These calculated values have been blurred a little, so none is exact

Calculations on the C-vacancy pair (CN–VGa) in hexagonal gallium mononitride with approximate HSE06 (remark: C_N–v_Ga(+4) can rearrange into a lower defect; C_N–v_Ga can rearrange into a lower defect; the host may rearrange around C_N(+3)) yield a pair binding energy for C_N (q = +3) + Va_Ga (q = +1) ⇌ (C_N-Va_Ga) (q = +4) (isolated defects minus complex) of 6.24 eV.

Calculations on the Al-Sn pair (AlZn–SnZn) in wurtzite zinc monoxide in P63mc, #186 with approximate HSE06 yield a pair binding energy for Al_Zn (q = +1) + Sn_Zn (q = +2) ⇌ (Al_Zn-Sn_Zn) (q = +3) (isolated defects minus complex) of -0.71 eV.

With approximate HSE06, we obtain for the Cl-Y pair (ClO–YZr) in monoclinic zirconium oxide in P21/c, #14 a pair binding energy for Cl_O (q = 0) + Y_Zr (q = -1) ⇌ (Cl_O-Y_Zr) (q = -1) (isolated defects minus complex) of 0.27 eV.

Calculations on Sc on Al's site next to a vacancy of N in wurtzite AlN in P63mc with approximate HSE06 yield a trap depth E_c − E_t (+/0) of 2.02 eV.

Calculations on the Sc-Si pair (ScHf–SiHf) in monoclinic hafnium dioxide with approximate HSE06 (remark: the host may rearrange around Sc_Hf(+1)) yield a pair binding energy for Sc_Hf (q = +1) + Si_Hf (q = +1) ⇌ (Sc_Hf-Si_Hf) (q = +2) (isolated defects minus complex) of 0.48 eV.

Calculations on the La-F pair (La_Ca–F_i) in CaF2 (calcium difluoride) in Fm-3m, #225 with approximate HSE06 yield a pair binding energy for La_Ca (q = +1) + F_i (q = 0) ⇌ (La_Ca-F_i) (q = +1) (isolated defects minus complex) of 0.14 eV.

With approximate HSE06, we obtain for the N-W pair (NO–WHf) in HfZrO4 (hafnium zirconate) in Pc, #7 (long-range-ordered alloy) (remark: a level of N_O–W_Hf may be missing) a pair binding energy for N_O (q = -1) + W_Hf (q = 0) ⇌ (N_O-W_Hf) (q = -1) (isolated defects minus complex) of 0.21 eV.

With approximate HSE06, we obtain for the B-B pair (BC–BSi) in 3C-carborundum in F-43m, #216 a trap level E_t − E_v (0/-) of 1.74 eV.

Calculations on S on P's site next to S on P's site in zinc-blende InP in F-43m with approximate HSE06 yield a pair binding energy for S_P (q = +1) + S_P (q = +1) ⇌ (S_P-S_P) (q = +2) (isolated defects minus complex) of -0.15 eV.

With approximate HSE06, we obtain for the Li-vacancy pair (LiZn–VGa) in InGaZnO4 (indium gallium zinc oxide) in P2/m, #10 (long-range-ordered alloy) (remark: the host may rearrange around Li_Zn–v_Ga(-1); Li_Zn–v_Ga can rearrange into a lower defect; the host may rearrange around v_Ga(0); v_Ga can rearrange into a lower defect) a pair binding energy for Li_Zn (q = -1) + Va_Ga (q = 0) ⇌ (Li_Zn-Va_Ga) (q = -1) (isolated defects minus complex) of 0.67 eV.

Calculations on Zr on Y's site next to a vacancy of O in cubic Y2O3 in Ia-3 with approximate HSE06 yield a trap level E_t − E_v (+/0) of 5.07 eV.

Calculations on interstitial Al diffusion in diamond-cubic carbon (triply positive) with approximate HSE06 yield a migration barrier in all three dimensions of 2.21 eV.

With approximate HSE06, we obtain for interstitial Ta diffusion in zircon-type hafnium(IV) silicate (net charge +5) a [0 0 1] migration barrier of 0.84 eV.

With approximate HSE06, we obtain for the Be-Ga pair (Be_Ga–Ga_i) in β-gallia in C2/m, #12 (remark: Be_Ga–Ga_i(+2) has rearranged away from the named sites) a pair binding energy for neutral defects (isolated defects minus complex) of 5.01 eV.

With approximate HSE06, we obtain for interstitial S diffusion in zinc-blende ZnSe (net charge 0) a migration barrier in all three dimensions of 0.6 eV.

With approximate HSE06, we obtain for the C-Ga pair (CO–GaSi) in low quartz (silicon(IV) oxide) (remark: C_O–Ga_Si(-3) may not be converged; C_O–Ga_Si can rearrange into a lower defect) a pair binding energy for C_O (q = -2) + Ga_Si (q = -1) ⇌ (C_O-Ga_Si) (q = -3) (isolated defects minus complex) of -1.24 eV.